compound, symmetry, functional, longitudinal wave velocity [km/s]
AgAlSi₂O₆, Cc, ML-r²SCAN, 5.1
Ta₂NbTiCo₂, Fmm2, ML-r²SCAN, 4.9
CdBi₂, P4₃2₁2, ML-r²SCAN, 2.5
Ba₂Mg₆Ge₃, P4/nmm, ML-r²SCAN, 4.8
Rb₂Ag₂SeS, Amm2, ML-r²SCAN+rVV10, 2.7
VCuRuO₄, Imma, ML-r²SCAN, 6.5
TiSi₄P₄, P1, ML-r²SCAN, 8.1
Sc₂RuPt, P4/mmm, ML-r²SCAN, 5.2
ErBi₃Se₆, P2₁/m, ML-r²SCAN+rVV10, 3.0
ordered Hf₀.₇₅Ti₀.₂₅, P6₃/mmc, ML-r²SCAN, 4.0
SrMnSnO₄, Imma, ML-r²SCAN+U, 5.4
BaCaSe2, R-3m, ML-r²SCAN+rVV10, 4.3
CaTiCO₅, C2/c, ML-r²SCAN, 7.6
MnPt₅Zn₆, P2/m, ML-r²SCAN, 4.3
La₂Sc₂Pt₂O, I4/mmm, ML-r²SCAN, 4.0
Y₁₈MgGa₃Cu₁₂Pd₂, P4̄m2, ML-r²SCAN, 4.4
Ir₅PtAl₄, P4/mmm, ML-r²SCAN, 5.2
Sr₄Ca₃GaGe₄, P3̄m1, ML-r²SCAN, 4.1
CaSc₂VZn₇, I4mm, ML-r²SCAN, 4.9
Pd5AuZn6, Cmmm, ML-r²SCAN, 4.6
ordered K₀.₂₅Na₀.₇₅P, P2₁, ML-r²SCAN+rVV10, 4.6
CaRu2, Fd-3m, ML-r²SCAN, 5.0
IrCuAu, I4mm, ML-r²SCAN, 4.1
Bi₃Ge₅BTeO₁₈, P1, ML-r²SCAN, 4.1
BiS2, P-1, ML-r²SCAN+U, 3.1
Al₂Ge₂O₇, Fd3̄m, ML-r²SCAN, 9.2
CaBe₂Cu₃S₄O₂, Cmm2, ML-r²SCAN, 5.9
NdMg35B72, P6/mmm, ML-r²SCAN, 10.1
BaBe2Hf2O7, P-1, ML-r²SCAN, 5.7
Sr₇PbS₈, Fm3̄m, ML-r²SCAN+rVV10, 5.0
Al₃Ag, Cmmm, ML-r²SCAN, 5.3
Ti₂NiSb, P2₁/m, ML-r²SCAN, 5.5